# Estimates from a network trained on simulations for real and hypothetical materials (not first-principles results)

Crystal  Space group  Theory  Result
Zr5Al11  P4mm  ML-r²SCAN  Drude plasma energy ħΩ_p 3.36 eV
CuIr5S8  P4/mnc  ML-r²SCAN  Drude plasma energy ħΩ_p 1.70 eV
La6MoRuSn2  I4/mmm  ML-r²SCAN  Drude plasma energy ħΩ_p 2.88 eV
Ti6Rh3S13  R3  ML-r²SCAN  intraband plasma energy at the r2SCAN level 1.55 eV
Ba3LaZn2In9Ag3  Cm  ML-r²SCAN  Drude plasma energy ħΩ_p 3.07 eV
PtPS4  C2/m  ML-r²SCAN+rVV10  Drude plasma energy ħΩ_p 2.26 eV
Cu7Ga3  C2/m  ML-r²SCAN  Drude plasma energy ħΩ_p 8.20 eV
Y2Sc6Al9IrRu15  P4/mmm  ML-r²SCAN  Drude plasma energy ħΩ_p 4.57 eV
Hf2TiBeB2N2  R-3m  ML-r²SCAN, from the Fermi surface  direction-averaged plasma frequency 3.70 eV
La12Sn4N3O3  P4  ML-r²SCAN  Drude plasma energy ħΩ_p 2.50 eV
CaHf6ZrSc2N10  P-4m2  ML-r²SCAN  Drude plasma energy ħΩ_p 5.97 eV
Sc8Mn2Al5Cd2In2Ir  Cm  ML-r²SCAN  Drude plasma energy ħΩ_p 1.83 eV